Estimates, from a fitted model

For each compound: ML-estimated volume per atom [Å³]; ML-estimated Young's modulus [GPa]; ML-estimated volume modulus [GPa]
O<sub>4</sub>TiY<sub>3</sub> | 13.88 200 150
BF0.24I2.76 | 37.7 10.1 7.6
Au<sub>2</sub>MgMnO<sub>4</sub> | 12.00 153 150
Ca2Nd4MoO10 | 14.33 155 130
NaIn<sub>0.7</sub>Sm<sub>0.3</sub>W<sub>2</sub>O<sub>8</sub> | 12.64 95 100
CdH<sub>2</sub>O<sub>7</sub>P<sub>2</sub>Zn<sub>2</sub> | 12.06 64 57
FeH<sub>10</sub>C<sub>4</sub>Cl<sub>2</sub>O<sub>2</sub> | 10.69 21.4 16
Sn<sub>2.86</sub>N<sub>3.18</sub>O<sub>0.82</sub> | 12.97 229 170
I<sub>6</sub>Rb<sub>2</sub>W | 40.2 14.9 13
AgAsCl<sub>6</sub>N<sub>4</sub>O<sub>2</sub>S<sub>6</sub> | 22.6 14.2 12
AuGeKO<sub>3</sub> | 17.37 43.5 36
H6Mo5Se5Rh2 | 13.53 89 79
PbSZr | 21.7 103 90
BaInKO<sub>9</sub>Si<sub>3</sub> | 14.46 106 78
Cl<sub>9</sub>CsFeNa<sub>2</sub>Pd<sub>2</sub> | 25.3 22.7 21
Ca<sub>3</sub>Ge<sub>15</sub>Rh<sub>7</sub> | 17.59 131 110
Br<sub>6</sub>NbRb<sub>2</sub> | 33.0 15.0 12
LiSiRu2 | 12.10 289 210
La3Al5HfO14 | 12.15 196 150
Cl<sub>5</sub>Ge<sub>2</sub>H<sub>6</sub>TaTe | 19.54 15.3 12
C<sub>2</sub>Cl<sub>4</sub>I<sub>3</sub>O<sub>2</sub>Pb | 29.3 12.8 10
Ce12C6I17 | 33.2 33.3 24
Cl<sub>4</sub>CoFH<sub>16</sub>O<sub>3</sub>P<sub>5</sub> | 12.82 19.9 14
Ag<sub>7</sub>AsLi<sub>12</sub>S<sub>15</sub>Sn<sub>3</sub> | 19.57 44.0 39